Learned estimates of DFT results for materials that may not exist (not simulated directly):

Calculations on ScAgSbTe3 [P2_1/m] with ML-r²SCAN+rVV10 yield a bulk modulus of 39 GPa.
Calculations on non-crystalline (SiO2)0.592(Al2O3)0.218(La2O3)0.19 with ML-HSE06 (remark: a learned potential made the glass) yield an estimated gap with tail states of 5.6 eV.
Calculations on non-crystalline Ca50Si21Te29 (at.%) with ML-r²SCAN+rVV10 (remark: a learned potential made the glass) yield a formation energy of -0.9 eV/atom.
With ML-r²SCAN, we obtain for Cu2AlSiTeSe3 [Aem2] an electronic permittivity of 8.
Calculations on La3CuGeSe7 [P6_3] with ML-r²SCAN+rVV10 yield a shear modulus of 30 GPa.
Calculations on SrPt [P6_3/mmc] with ML-r²SCAN yield a phonon-limited resistivity at 300 K of 18 μΩ cm.
Calculations on Hf4VN5 [I4/m] with ML-PBEsol yield a bulk modulus of 281 GPa.
Calculations on the (110) surface of Pt2RhS6 [C2/m] with ML-r²SCAN+rVV10 yield a work function of 5.9 eV.
With ML-r²SCAN+rVV10, we obtain for Ca6As2PS [P2_1/c] an energy of formation of -1.5 eV/atom.
Calculations on P6_3/mmc NbSe2(0001) on Pnma Na2S5(011) with ML-r²SCAN+rVV10 (remark: this method failed a lab check) yield a work of separation of 0.3 J/m².
Calculations on Tb3CuSiO7 [P63] with ML-HSE06 yield an electronic permittivity of 3.9.
Calculations on ZrS3 monolayer in contact with Pb(111) with ML-r²SCAN+rVV10 yield a unrelaxed work of separation of 0.4 J/m².